1. Zr5VIn2 (space group P-4m2): ML-r²SCAN mass density 7.04 g/cm3
2. YSnNaCl6 (space group P-31c, trigonal): ML-r2SCAN+rVV10 mass density 2.97 g/cm3